Predictions of a model fitted to DFT for known or invented materials (not calculations).

Crystal & Space group & Case & Method & Result \\
\hline
trigonal Zn6Si4C4O7 & P-3m1, no. 164 & - & ML-r²SCAN & modulus of rigidity (G) 81 GPa \\
triclinic Lu2Ti3Ge3Se9O3 & P1, no. 1 & - & ML-r2SCAN+U+rVV10 & modulus of rigidity (G) 22.8 GPa \\
Fm-3m CaF2(110) on Fm-3m CaF2(110), fit 3 & - & - & ML-r2SCAN+rVV10 with HSE06 band edges & valence band offset (film relative to the substrate) 0.07 eV \\
hexagonal Li4AsP3 & P63mc, no. 186 & - & an ML model of an optimally tuned hybrid with spin-orbit coupling & predicted band gap E_g 1.30 eV \\
orthorhombic protactinium ruthenium germanide (PaRu2Ge2) & Cmcm, no. 63 & - & ML-r²SCAN & bulk modulus K 170 GPa \\
orthorhombic MgGeN2 & Pna21, no. 33 & (110) slab, from the bulk band edges & ML-r²SCAN & IP 5.67 eV \\
monoclinic Sc-Zn-Ir-Pt compound ScZnIrPt & P21, no. 4 & - & ML-r²SCAN & bulk modulus K 181 GPa \\
orthorhombic strontium yttrium telluride (Sr3YTe4) & Cmmm, no. 65 & (201) slab & ML-r2SCAN+rVV10 & work function φ 2.45 eV \\